| Formula | Symmetry | Theory | Remark | Result |
|---|---|---|---|---|
| amorphous Si84Y13La3 oxide | - | ML-r²SCAN | a learned potential made the glass | static dielectric constant 5.6 |
| La7Sc16 | I-42m | ML-r²SCAN | - | plasma frequency 1.4 eV |
| interface of aluminum nitride with In₀.₀₆₂₅Al₀.₃₇₅Ga₀.₅₆₂₅N, pseudomorphic on GaN(0001) | - | ML-HSE06 + spin-orbit coupling | this method failed a lab check | electron barrier from the first layer into the second -1.2 eV |
| bilayer GaSnTe | - | ML-r2SCAN+rVV10 | this method failed a lab check | work of separation 0.24 J/m² |